According to an ML model of a dielectric-dependent hybrid+SOC, a β-(Al0.375Ga0.625)2O3/β-Al0.5In0.25Ga1.25O3 heterostructure grown on β-AlGaO3(010) (remark: this method failed a lab check) has an electron barrier from the first layer into the second of -0.6 eV.